Predictions of a model fitted to DFT:

Compound & Space group & Theory & Result \\
\hline
BaGa4Sb2O12 & I4/m & ML-r2SCAN & average linear thermal expansion coefficient at 300 K 6.1 ×10⁻⁶ K⁻¹ \\
ordered Sn₀.₂₅Ge₀.₇₅ & #115 & ML-r2SCAN & average linear thermal expansion coefficient at 300 K 6.7 ×10⁻⁶ K⁻¹ \\
niobium carbide (NbC) & #187 & ML-r2SCAN & average linear thermal expansion coefficient at 300 K 5.2 ×10⁻⁶ K⁻¹ \\
Mg₁₆SnSe₁₅ & #217 & ML-r2SCAN+rVV10, quasi-harmonic to first order & mean linear thermal expansion coefficient at 300 K from r2SCAN 5.6 ×10⁻⁶ K⁻¹ \\
Mo4O5 & P42/nmc & ML-r2SCAN & average linear thermal expansion coefficient at 300 K 4.5 ×10⁻⁶ K⁻¹ \\
strontium ferrate(IV) (SrFeO₃) & #148 & ML-r2SCAN & average linear thermal expansion coefficient at 300 K 10.3 ×10⁻⁶ K⁻¹ \\
Ti₃NbGa₄N₂ & #69 & ML-r2SCAN, quasi-harmonic to first order & mean linear thermal expansion coefficient at 300 K from r2SCAN 9.7 ×10⁻⁶ K⁻¹ \\
Fe₂VSi & #225 & ML-r2SCAN, quasi-harmonic to first order & mean linear thermal expansion coefficient at 300 K from r2SCAN 8.4 ×10⁻⁶ K⁻¹ \\
Y₅Ni₂Zn & #140 & ML-r2SCAN & average linear thermal expansion coefficient at 300 K 13.8 ×10⁻⁶ K⁻¹ \\
neodymium niobate (NdNbO₄) & #23 & ML-r2SCAN, quasi-harmonic to first order & mean linear thermal expansion coefficient at 300 K from r2SCAN 10.6 ×10⁻⁶ K⁻¹ \\
AlSiO₃ & #162 & ML-r2SCAN, quasi-harmonic to first order & mean linear thermal expansion coefficient at 300 K from r2SCAN 3.4 ×10⁻⁶ K⁻¹ \\
In₂Zn₃Si & #227 & ML-r2SCAN & average linear thermal expansion coefficient at 300 K 22.0 ×10⁻⁶ K⁻¹ \\
Sc₂ZrGa₂ & #127 & ML-r2SCAN & average linear thermal expansion coefficient at 300 K 10.4 ×10⁻⁶ K⁻¹ \\
Ba2SnS4 & P21/m & ML-r2SCAN, quasi-harmonic to first order & mean linear thermal expansion coefficient at 300 K from r2SCAN 21.1 ×10⁻⁶ K⁻¹ \\
TaOCl₃ & #136 & ML-r2SCAN & average linear thermal expansion coefficient at 300 K 21.5 ×10⁻⁶ K⁻¹ \\
Ca₃SiAs₂RuPt & #15 & ML-r2SCAN, quasi-harmonic to first order & mean linear thermal expansion coefficient at 300 K from r2SCAN 11.9 ×10⁻⁶ K⁻¹ \\